# Learned estimates of DFT results for real and hypothetical materials (not calculations)

With ML-r2SCAN meta-GGA, we obtain for the (100) surface of CdNiSnO4 (Imma) a surface energy of 1.2 J/m².
With ML-r2SCAN meta-GGA, we obtain for samarium metaborate (SmB3O6) (C2/c) a high-frequency dielectric constant of 3.1.
Calculations on RbGePS5 (C2/m) with ML-r2SCAN+rVV10 yield an electron effective mass of 1.3 m0.
With ML-r2SCAN+rVV10, we obtain for Ca4Te3S (R-3m) a formation energy per atom of -2.0 eV per atom.
With ML-r2SCAN meta-GGA, we obtain for the (110) surface of Y2Pd5Au5 (C2/m) a DFT-r2SCAN H2O adsorption energy of -0.9 eV.
Calculations on (In2O3)0.309(SiO2)0.561(Al2O3)0.129 glass with ML-r2SCAN+rVV10 (remark: a learned potential made the glass) yield a volumetric mass density of 4.4 g/cm3.
Calculations on AlAs0.75P0.25/InAs, strained to InP (001) with ML-HSE06 + SOC (remark: this method failed a lab check) yield a band offset VBM(first layer) − VBM(second layer) of -0.6 eV.
Calculations on a-B₂O₃-SiO₂ (37.4 mol% SiO₂, balance B₂O₃) with ML-r2SCAN+rVV10 (remark: a learned potential made the glass) yield a formation energy E_f of -2.6 eV per atom.
Calculations on the (101) surface of TlBO3 (Pnma) (from the bulk band edges) with ML-r2SCAN meta-GGA yield an ionisation energy of 7.0 eV.
Calculations on As26Sb21Se53 glass with ML-r2SCAN+D3 (remark: a learned potential made the glass) yield an energy of formation of -0.1 eV per atom.
With ML-HSE06 + SOC, we obtain for MgS0.9375Se0.0625/Si0.40625Ge0.59375 on Zn0.3125Cd0.6875Se(110) (remark: this method failed a lab check) a band offset CBM(second layer) − CBM(first layer) of -0.8 eV.
With an ML model of a dielectric-dependent hybrid + SOC, we obtain for BaTiO3/K0.5Ag0.5Nb0.25Sb0.75O3, strained to SrTiO3 (001) (remark: this method failed a lab check) a band offset CBM(second layer) − CBM(first layer) of -0.6 eV.
Calculations on TmHO (Pnma) with ML-r2SCAN meta-GGA yield an electron effective mass of 0.8 m0.
With ML-r2SCAN meta-GGA, we obtain for Ru2Co8Fe4InTi2 (Fmm2) a predicted E_gap of 0.0 eV.
With ML-r2SCAN meta-GGA, we obtain for Si(111) with a TaB2 overlayer a specific interface energy γi of 1.3 J/m².
Calculations on the point defect S_Si in silicon disulfide (SiS2) (P2_1/c) with ML-r2SCAN with HSE06 band edges (remark: further charges may be stable) yield a (0/−1) thermodynamic transition level above the valence band edge of 2.5 eV.